{"formula": "Yb₃GaAlSi₂", "sg": "Imm2", "xc": "ML-r²SCAN", "second-order elastic constant C11 [GPa]": 136}
{"formula": "Ta₅Te₈", "sg": "P6₃/mmc", "xc": "ML-r²SCAN", "second-order elastic constant C11 [GPa]": 129}
{"formula": "ScHgO₂", "sg": "R3̄m", "xc": "ML-r²SCAN", "second-order elastic constant C11 [GPa]": 187}
{"formula": "FrHf₂ZrBiSb", "sg": "R3̄m", "xc": "ML-r²SCAN", "second-order elastic constant C11 [GPa]": 101}
{"formula": "Dy₄CoSi₃", "sg": "Pmm2", "xc": "ML-r²SCAN", "second-order elastic constant C11 [GPa]": 146}
{"formula": "Nb₈Sb₂AsPN₄", "sg": "I4mm", "xc": "ML-r²SCAN", "second-order elastic constant C11 [GPa]": 278}
{"formula": "TiCuAsP", "sg": "P4/nmm", "xc": "ML-r²SCAN", "second-order elastic constant C11 [GPa]": 222}
{"formula": "Ta₂RuAu", "sg": "Pmm2", "xc": "ML-r²SCAN", "second-order elastic constant C11 [GPa]": 350}
{"formula": "CaAl₂Te₄", "sg": "I422", "xc": "ML-r²SCAN+rVV10", "second-order elastic constant C11 [GPa]": 49}
{"formula": "Ba2CoIr", "sg": "R3m", "xc": "ML-r²SCAN+rVV10", "second-order elastic constant C11 [GPa]": 79}
{"formula": "Ba₃Ir₄Au₄", "sg": "I4̄3m", "xc": "ML-r²SCAN", "second-order elastic constant C11 [GPa]": 156}
{"formula": "Zr₃AsSe₃", "sg": "P2₁/m", "xc": "ML-r²SCAN+rVV10", "second-order elastic constant C11 [GPa]": 130}
{"formula": "LiAlCr₄Se₈", "sg": "F4̄3m", "xc": "ML-r²SCAN and HSE06", "second-order elastic constant C11 [GPa]": 102}
{"formula": "BaMg₃(P₂O₇)₂", "sg": "P2₁/c", "xc": "ML-r²SCAN", "second-order elastic constant C11 [GPa]": 166}
{"formula": "Ta₃O₄", "sg": "C2/m", "xc": "ML-r²SCAN", "second-order elastic constant C11 [GPa]": 389}
{"formula": "SrPd₄CuIn₂", "sg": "R3̄m", "xc": "ML-r²SCAN", "second-order elastic constant C11 [GPa]": 140}
{"formula": "Mn3Fe4Al", "sg": "I4/mmm", "xc": "ML-r²SCAN", "second-order elastic constant C11 [GPa]": 216}
{"formula": "Mg11Sc12Al3GaAg2", "sg": "P4/mbm", "xc": "ML-r²SCAN", "second-order elastic constant C11 [GPa]": 101}
{"formula": "MnTiVNa₄", "sg": "Cm", "xc": "ML-r²SCAN", "second-order elastic constant C11 [GPa]": 39}
{"formula": "Ca2S3", "sg": "I41md", "xc": "ML-r²SCAN+rVV10 and r²SCAN", "second-order elastic constant C11 [GPa]": 90}
{"formula": "Ba₂Zn₃Sn₄Ge", "sg": "P6₃/mmc", "xc": "ML-r²SCAN", "second-order elastic constant C11 [GPa]": 76}
{"formula": "Lu₃AuO", "sg": "I4/mcm", "xc": "ML-r²SCAN", "second-order elastic constant C11 [GPa]": 193}
{"formula": "FeCo6Os", "sg": "P-6m2", "xc": "ML-r²SCAN", "second-order elastic constant C11 [GPa]": 362}
{"formula": "Au₃AlB₇", "sg": "Cmcm", "xc": "ML-r²SCAN", "second-order elastic constant C11 [GPa]": 327}
{"formula": "C₂₂H₂₆CdI₄O₆", "sg": "C2", "xc": "ML-r²SCAN+rVV10", "second-order elastic constant C11 [GPa]": 20}
{"formula": "MgO2", "sg": "P63mc", "xc": "ML-r²SCAN+U+rVV10", "second-order elastic constant C11 [GPa]": 283}
{"formula": "Sc3ZrMn8", "sg": "P1", "xc": "ML-r²SCAN", "second-order elastic constant C11 [GPa]": 154}
{"formula": "Fr₂NaTlF₆", "sg": "Fm3̄m", "xc": "ML-r²SCAN", "second-order elastic constant C11 [GPa]": 68}
{"formula": "TeC5", "sg": "P21/m", "xc": "ML-r²SCAN", "second-order elastic constant C11 [GPa]": 275}
{"formula": "Sc₇Ga₈Fe₄Rh", "sg": "I4/m", "xc": "ML-r²SCAN", "second-order elastic constant C11 [GPa]": 148}
{"formula": "Sr₂NiBiN", "sg": "P4/mmm", "xc": "ML-r²SCAN+rVV10", "second-order elastic constant C11 [GPa]": 117}
{"formula": "Mg₄Ag₅Al", "sg": "P4/mmm", "xc": "ML-r²SCAN", "second-order elastic constant C11 [GPa]": 96}